Surrogate-model predictions

| Compound | Theory | Remark | Interfacial work of separation [J/m2] |
|---|---|---|---|
| P-4m2 InGaP2(112) [zincblende (110)] on I4/mmm BaO2(001) | ML-r2SCAN+rVV10 | - | 0.45 |
| Fm-3m TaN(100) on I4/mcm CsN3(112) | ML-r2SCAN+rVV10 | this method failed a lab check: work of separation | 0.95 |
| PtIn2(111) (Fm-3m)/FeSn(0001) (P6/mmm) | ML-r2SCAN+rVV10 | - | 1.89 |
| Pnnm CuSe2(010) on Fddd TiGe2(111) | ML-r2SCAN+rVV10 | - | 1.25 |
| Pm-3n Nb3Te(110) on C2221 Y3TaO7(100) | ML-r2SCAN+rVV10 | this method failed a lab check: work of separation | 2.37 |
| Nb4O5(100) (P42/nmc)/KO(110) (Cmce) | ML-r2SCAN+rVV10 | this method failed a lab check: work of separation | 3.57 |
| Im-3m W(111) on Pm-3m MgAu(111) | ML-r2SCAN+rVV10 | - | 3.83 |
| ZrN(100) (Fm-3m)/MnGa(001) (P4/mmm) | ML-r2SCAN+rVV10 | - | 2.25 |
| Ag(111) (Fm-3m)/Ag2BaSnS4(001) (I222) | ML-r2SCAN+rVV10 | this method failed a lab check: work of separation | 0.74 |
| PdGa(100) (P213)/TiH2(112) (I4/mmm) | ML-r2SCAN+rVV10 | - | 2.03 |
| Ta2AlC(0001) (P63/mmc)/Ti3InN(111) (Pm-3m) | ML-r2SCAN+rVV10 | - | 5.28 |
| La(0001) (P63/mmc)/RuAl(111) (Pm-3m) | ML-r2SCAN+rVV10 | - | 4.36 |